| Compound | Space group | Case | Method | Remark | Result |
|---|---|---|---|---|---|
| Gd2O2S | P-3m1 | (0001) surface, from the bulk band edges | ML-HSE06 | - | ionization potential (IP) 6.0 eV |
| Sc2S3 | Fddd | (010) surface | ML-r²SCAN | - | ionization potential (IP) 5.9 eV |
| NiPb/amorphous Al2O3 gate stack | - | - | ML-r²SCAN | a learned potential made the glass; this method failed a lab check | eWF 4.2 eV |
| CuNiMnO4 | No. 95 | - | ML-r2SCAN+U | without LO-TO splitting | top zone-centre optical mode 661 cm-1 |
| Ag16BiGa7B8S32 | No. 82 | Va(S), at the chemical potential limit most favorable to the defect | ML-r2SCAN+rVV10 with HSE06 band edges | further charges may be stable | defect formation enthalpy with the Fermi energy at midgap 1.6 eV |
| C2/m ZnV2O6(001) on R-3c Al2O3(01-12), fit 2 | - | - | ML-r2SCAN+rVV10 | this method failed a lab check | work of separation 1.4 J m-2 |
| ordered CuAsSe0.5S1.5 | No. 5 | Cl(S) | ML-HSE06 | further charges may be stable | (1+/0) level relative to the valence band maximum 0.5 eV |
| Mn3Ga2N4 | No. 15 | Na(i) | an ML model of the study of a defect (r2SCAN, against HSE06's band edges) | further charges may be stable | mid-gap defect formation energy in the most favourable chemical-potential limit 2.4 eV |
| Rb2Te4PtRh3 | No. 139 | - | ML-r²SCAN | - | estimated energy gap 0.0 eV |
| a-Ge14Sb41Se45 (at.%) | - | - | ML-r2SCAN+rVV10 | a learned potential made the glass | mass density ρm 5.3 g/cm^3 |
| MgCuGe(110) surface | No. 216 | - | ML-PBEsol | - | E_vac − EF 4.3 eV |
| Sc3As2S | No. 139 | - | ML-r²SCAN | - | formation energy per atom -1.8 eV atom⁻¹ |
| Au(001) on top of TiO2-ended SrTiO3(001) (cubic perovskite type) | - | - | ML-r2SCAN+rVV10 with HSE06 band edges | - | electron Schottky barrier 0.7 eV |
| IrSb2 | No. 14 | Te(Sb) | ML-r2SCAN with HSE06 band edges | further charges may be stable | (1+/0) level relative to the valence band maximum 0.6 eV |
| Sr2AgAs | No. 225 | Te(As) | ML-HSE06 | further charges may be stable | (1+/0) level relative to the valence band maximum 0.3 eV |
| CrMnGaAu | No. 119 | - | ML-r²SCAN | - | bare plasma frequency ωpl 4.2 eV |
| NbB/ZnTe(110) Schottky junction | - | - | ML-r2SCAN with HSE06 band edges | this method failed a lab check | electron Schottky barrier 1.0 eV |
| CsZn2InO4(0001) surface | No. 166 | - | ML-r²SCAN | - | ionization potential (IP) 1.6 eV |
| Tl3Ag4Te2AsSe3 | P-1 | - | ML-r²SCAN | without LO-TO splitting | top zone-centre optical mode 215 cm-1 |
| Zn3Fe2GeS8 | No. 39 | - | ML-HSE06 | - | high-frequency relative permittivity 5.9 |
| La2W3O12 | C2/c | - | ML-r²SCAN | - | directionally averaged lattice thermal conductivity κl at 300 K for a monoisotopic composition (Peierls–Boltzmann equation, r2SCAN) 1.7 W/m·K |
| NiRh | Pm-3m | (110) surface | ML-r²SCAN | - | E_vac − EF 4.8 eV |
| AuAl2(111)/1L SnSe2 | - | - | ML-r2SCAN+rVV10 with HSE06 band edges | this method failed a lab check | electron Schottky barrier 0.1 eV |
| Cu2NiF6 | No. 15 | - | ML-r2SCAN+U | - | formation energy per atom -1.9 eV atom⁻¹ |
| Ta2VN5 | Pnma | - | ML-HSE06 | - | estimated energy gap 1.6 eV |
| a-(Nb2O5)0.361(TiO2)0.395(SiO2)0.245 | - | - | ML-r2SCAN with HSE06's shift | a learned potential made the glass; this method failed a lab check | estimated optical band gap (Tauc) 4.2 eV |
| MgTe2O5 | No. 60 | Ga(Mg) | ML-DD-RSH-CAM | further charges may be stable | (1+/0) level relative to the valence band maximum 3.3 eV |
| In0.5625Ga0.4375As/In0.875Ga0.125As0.875P0.125 on InP(001) | - | - | ML-HSE06 + SOC | this method failed a lab check | hole barrier from In0.5625Ga0.4375As into In0.875Ga0.125As0.875P0.125 0.0 eV |
| Ba0.5Sr0.5HfO3–Y0.5Bi0.5Sc0.25Lu0.75O3 heterointerface, coherently strained to (001)-oriented La0.5Bi0.5In0.5Y0.5O3 | - | - | an ML model of a dielectric-dependent hybrid + SOC | this method failed a lab check | electron barrier from Ba0.5Sr0.5HfO3 into Y0.5Bi0.5Sc0.25Lu0.75O3 -0.5 eV |
| InAlTe3 | No. 9 | - | ML-r²SCAN | - | formation energy per atom -0.5 eV atom⁻¹ |
| I4/mmm TiH2(101) on R-3m RbLuS2(10-14) | - | - | ML-r2SCAN+rVV10 with HSE06 band edges | this method failed a lab check | electron Schottky barrier 0.8 eV |
| Hf4Zn12Fe2CuNi2Au3 | R-3m | - | ML-r²SCAN | - | formation energy per atom -0.3 eV atom⁻¹ |